| crystal | symmetry | functional | remark | highest phonon wavenumber at q = 0 (without LO–TO splitting) [cm^-1] |
|---|---|---|---|---|
| As3 Cd2 P1 Sn2 | #5 | ML-r2SCAN+rVV10 | without LO-TO splitting | 318 |
| Ag2 Hg1 S2 Se2 Sn1 | #42 | ML-DFT-r2SCAN | without LO-TO splitting | 314 |
| Ca1 F7 In1 Mg1 | #2 | ML-DFT-r2SCAN | without LO-TO splitting | 565 |
| CuTiF6 | P-1 | ML-DFT-r2SCAN | without LO-TO splitting | 650 |